Surrogate-model predictions

ML-estimated r2SCAN+rVV10 gives a cubic ScPtSb(100)/cubic SrTiO3(100) stack a work of separation W_sep of 1.13 J m⁻².